{"compound": "InAs(100) covered by CoSi₂", "method": "ML-r2SCAN", "interfacial energy [J/m^2]": 1.61}
{"compound": "c-BN(001) covered by V₃Si", "method": "ML-r2SCAN", "interfacial energy [J/m^2]": 3.42}
{"compound": "Ga₂AsP(001) covered by VNi₂", "method": "ML-r2SCAN", "interfacial energy [J/m^2]": 0.74}
{"compound": "Si(100) covered by LaC₂, with segregated Mg", "method": "ML-r2SCAN", "interfacial energy [J/m^2]": 0.23}
{"compound": "CuZn on AlSb(110)", "method": "ML-r2SCAN", "interfacial energy [J/m^2]": 0.91}
{"compound": "NbAl3 on InGaAs2(001)", "method": "ML-r2SCAN", "interfacial energy [J/m^2]": 1.13}
{"compound": "α-Ga₂O₃(0001) covered by ScAs", "method": "ML-r2SCAN", "interfacial energy [J/m^2]": -2.52}
{"compound": "Ti3AlC2 on CdZnTe2(110)", "method": "ML-r2SCAN", "interfacial energy [J/m^2]": -0.50}
{"compound": "InGaP₂(001) covered by Sc₅Si₃", "method": "ML-r2SCAN", "interfacial energy [J/m^2]": -0.78}
{"compound": "6H-SiC(0001) covered by WNi₄", "method": "ML-r2SCAN", "interfacial energy [J/m^2]": 1.31}
{"compound": "AlN(0001̄) covered by V₃Ge", "method": "ML-r2SCAN", "interfacial energy [J/m^2]": 2.39}
{"compound": "3C-SiC(110) covered by PdTe", "method": "ML-r2SCAN", "interfacial energy [J/m^2]": 1.79}
{"compound": "PdSn3 on AlAs(110)", "method": "ML-r2SCAN", "interfacial energy [J/m^2]": 0.76}
{"compound": "RuB2 on CdTe(001)", "method": "ML-r2SCAN", "interfacial energy [J/m^2]": 1.57}
{"compound": "WB on diamond(111)", "method": "ML-r2SCAN", "interfacial energy [J/m^2]": 3.88}
{"compound": "Sc3FeC4 on AlGaN2(000-1)", "method": "ML-r2SCAN", "interfacial energy [J/m^2]": 0.05}
{"compound": "GaN(0001) covered by LaGa₂", "method": "ML-r2SCAN", "interfacial energy [J/m^2]": 1.27}
{"compound": "CdZnTe₂(001) covered by TaC", "method": "ML-r2SCAN", "interfacial energy [J/m^2]": 1.32}
{"compound": "Sc3Si5 on BAs(001)", "method": "ML-r2SCAN", "interfacial energy [J/m^2]": 0.41}
{"compound": "Ga₂AsP(110) covered by TiAl", "method": "ML-r2SCAN", "interfacial energy [J/m^2]": 0.29}
{"compound": "AlGaAs₂(110) covered by NiSb", "method": "ML-r2SCAN", "interfacial energy [J/m^2]": 0.93}
{"compound": "BeTe(110) covered by CaGe", "method": "ML-r2SCAN", "interfacial energy [J/m^2]": -0.89}
{"compound": "AlGaN₂(101̄0) covered by Rh₂P", "method": "ML-r2SCAN", "interfacial energy [J/m^2]": 2.04}
{"compound": "4H-SiC(0001) covered by Hf₃Si₂", "method": "ML-r2SCAN", "interfacial energy [J/m^2]": 1.83}
{"compound": "Ti3AlC2 on InAlP2(001)", "method": "ML-r2SCAN", "interfacial energy [J/m^2]": -0.78}
{"compound": "Si(110) covered by BaSi₆, with segregated Ga", "method": "ML-r2SCAN", "interfacial energy [J/m^2]": 0.34}
{"compound": "AlGaN₂(0001) covered by FeGe", "method": "ML-r2SCAN", "interfacial energy [J/m^2]": 1.97}
{"compound": "Zr2Rh on 3C-SiC(110)", "method": "ML-r2SCAN", "interfacial energy [J/m^2]": 1.23}
{"compound": "CdSe(101̄0) covered by NiAl", "method": "ML-r2SCAN", "interfacial energy [J/m^2]": 1.21}
{"compound": "c-BN(001) covered by Cr₃Si", "method": "ML-r2SCAN", "interfacial energy [J/m^2]": 4.44}
{"compound": "Pt3Te4 on AlGaN2(10-10)", "method": "ML-r2SCAN", "interfacial energy [J/m^2]": 1.89}
{"compound": "H-terminated diamond(111) covered by ScGa", "method": "ML-r2SCAN", "interfacial energy [J/m^2]": 0.29}